According to ML-r²SCAN with HSE06 band edges, interstitial H in MgGeN2 (Pna21) (in the growth that favours it most) (remark: further charges may be stable) has an E_form at the VBM (q = -1) of 6.0 eV.
According to ML-r²SCAN, AuGeAs (C2, no. 5) (evaluated at temperature T = 300 K) has a heat capacity at constant volume (Cv) of 1.8 MJ/(m³ K).
According to ML-r²SCAN, TiNi7Rh7AuSe24 (P21/m) has an imaginary part of the dielectric function at 633 nm of 18.
At the ML-r²SCAN+rVV10 with HSE06 band edges level, hexagonal TaSi2(0001)/SnSe(010) (Cmcm) (remark: this method failed a lab check) shows a φBp of 0.4 eV.
According to ML-r²SCAN shifted to the HSE06 gap, BaSrAlSbO6 (F-43m) has a predicted onset energy in excess of the band gap Eg of 0.57 eV.
According to ML-r²SCAN, Ho6As5Br (C2/m, no. 12) has a solar absorptance αs (opaque) of 61 %.
According to ML-r²SCAN+rVV10, Mg(0001) on Pt2Si(112) (ThH2 structure) (remark: this method failed a lab check) has an equilibrium contact angle of 0 degrees.
According to ML-r²SCAN+U, Ni(BF4)F (C2/c) has a first moment of the normalized phonon density of states of 416 cm⁻¹.
According to ML-r²SCAN, SrMgH4 (Cmc21, no. 36) (evaluated at temperature T = 300 K) has a lattice component of thermal conductivity (κl) of 3.1 W/(m K).
At the ML-r²SCAN+U level, PbFe3Si4O12 (P-1) shows a c-axis hole mass mh,c of 23 m_e.
At the ML-r²SCAN level, TiRuAl6 (P4/mmm, no. 123) shows an ε2 at 2 eV excluding the intraband (Drude) term of 22.
At the ML-r²SCAN level, Ni3P2 (P-4m2, no. 115) shows a degree of spin polarisation at the Fermi energy of 2 %.
According to ML-r²SCAN, KMgNb2O6F (Cc, no. 9) has an electron effective mass along the c axis of 1.1 m_e.
At the ML-GGA-PBEsol level, Sc6InCu4Rh3 (P-6m2, no. 187) shows a Young's modulus of 92 GPa.
At the ML-r²SCAN level, Zr3Cu2Si4 (C2/m, no. 12) shows a CIELAB lightness L* of 76.
At the ML-r²SCAN+rVV10 level, Y5TeRhAu3 (Pmma, no. 51) shows a density of states at the Fermi energy of 0.55 per eV per atom.